Surrogate-model predictions

According to ML-HSE06, a magnesium–aluminum defect pair (Mg_Zn–Al_In) in InGaZnO4 [P2/m, monoclinic] (an ordered alloy) has an E_b (Al_In• + Mg_Zn× ⇌ (Al_In-Mg_Zn)•, positive if bound) of 0.01 eV.
According to ML-r2SCAN, Cu migration by the interstitial mechanism in YF3 [Pnma] (orthorhombic, charge +1) has a migration barrier of 1.08 eV.
According to ML-HSE06, a vacancy–boron defect pair (V_La–B_Al) in rhombohedral perovskite LaAlO3 has an E_b (B_Al× + V_La′′ ⇌ (B_Al-V_La)′′, positive if bound) of 0.54 eV.
According to ML-predicted HSE06, a vacancy–zirconium defect pair (V_O–Zr_Ti) in rutile (TiO2) has an E_b (Fermi level at the host's own trapped hole's level, positive if bound) of -0.15 eV.